Rough figures, taken from calculations and perturbed at random

Crystal, System, Functional, Remark, Result
wurtzite AlN, nearest-neighbor pair of an Al vacancy and Be on the Al site, approximate HSE06, Be_Al–v_Al can rearrange into a lower defect, ε(-2/-3) above the valence band maximum 2.59 eV
monoclinic HfO2, La in place of one Hf atom beside a F atom occupying an O site, approximate HSE06, -, "+1/0 level, VBM-referenced 0.4 eV"
4H-SiC, Si substituting for C and the Sc-on-Si substitution on neighbouring sites, approximate HSE06, -, thermodynamic 0/-1 level above the valence band 1.05 eV
sapphire (Al2O3), N on O's site next to Zr on Al's site, approximate HSE06, -, +2/+1 ionization level above the VBM 0.83 eV